Every entry in this file is a machine-learned estimate of what the listed functional would return, not a calculated or measured result. Some random noise has been added.

Here the pair dissociation energy (energy needed to split the neutral pair into isolated neutral defects) for one Ag atom in place of a host Ce atom next to the Ru_Ce substitutional defect in fluorite CeO2 is given by ML-estimated HSE06 as about 0.3 eV.
For the neutral binding energy (referenced to the two isolated neutral defects, positive if pairing is favoured) of Ta occupying one W site with the N_Se substitutional defect as its nearest neighbour in monolayer WSe2, ML-estimated HSE06 yields 1.10 eV.
The entry for the As_Ga substitutional defect as a nearest neighbour of an extra Fe atom between lattice sites in zinc-blende GaSb records the ML-estimated HSE06 binding energy (energy released when two neutral defects form a neutral pair) as 1.5 eV.
Within the ML-estimated HSE06 approximation, the pair dissociation energy (energy needed to split the neutral pair into isolated neutral defects) for the Na-on-Si substitution immediately neighbouring a single Sr atom replacing Si in β-Si3N4 takes the value 3.9 eV.
The ML-estimated HSE06 result for the pair binding energy (neutral charge states, negative if unbound) of a pair of adjacent defects in anatase TiO2 comprising substitutional Ca on the Ti site and Cu at an interstitial site is 3.8 eV.
Here the pair stabilization energy (energy saved by combining two neutral defects into a neutral complex) for Cu2O with Sc at an interstitial site sitting right next to Zn on the Cu sublattice is given by ML-estimated HSE06 as about 0.85 eV.
For the first-neighbour pair formed by a single Al atom replacing Mo and an adsorbed Cr atom in monolayer MoSe2, the binding energy (neutral pair relative to its separate neutral parts, positive if bound) expected from ML-estimated HSE06 is 2.4 eV.
For the complex binding energy (sum of the two neutral formation energies minus that of the neutral pair) of interstitial S and one vanadium atom in an interstitial position side by side in zinc-blende GaAs, ML-estimated HSE06 yields 1.4 eV.
For monolayer WSe2 containing a vacant W site and the Co-on-W substitution as nearest neighbours (remark: all defects neutral), ML-estimated HSE06 gives the defect-pair binding energy as 0.42 eV.
